Surrogate-model predictions

| formula | method | remark | result |
|---|---|---|---|
| platinum silicide (100) deposited on SrHg (110) | estimated r2SCAN+rVV10 | - | work of interfacial separation 2.16 J m⁻² |
| scandium (0001) on potassium magnesium fluoride (110) | estimated r2SCAN+rVV10 | this method failed a lab check: a work of adhesion's change between two substrates | work of separation (WoS) 1.14 J m⁻² |